As2Se6Sr9 (Cmcm, no. 63) was studied in ML-hybrid DFT (HSE06), where its estimated direct band gap equals 1.58 eV.
Y6Ge2BiSe3 (C2/m) was studied in ML-r²SCAN+rVV10, where its lightness (L*) equals 65.6.
Within ML-DFT (r2SCAN), calcium cobalt gallium carbide (CaCo2Ga2C) (P4/mmm, no. 123) is found to have an interband imaginary permittivity ε″ at 1.5 eV of 18.0.
BO4V (Cmcm, no. 63) was studied in ML-r²SCAN+U, where its estimated Eg (with SOC) equals 2.99 eV.
BaCaMg2Ni (P4/mmm) was studied in ML-DFT (r2SCAN), where its Re(ε) at 633 nm equals 0.9.
chromium(III) fluoride (P6_322, no. 182) was studied in ML-r²SCAN+U, where its highest Γ-point LO phonon wavenumber equals 683 1/cm.
the Ca-Sr-Al compound Ca3SrAl8 (P6_3, no. 173) was studied in ML-DFT (r2SCAN), where its bulk modulus B equals 54 GPa.
As vacancy in Be2Sn2AsP3 (C2) (in the growth that favours it most) was studied in ML-r²SCAN with HSE06 band edges (remark: further charges may be stable), where its E_form at the VBM (q = 0) equals 1.58 eV.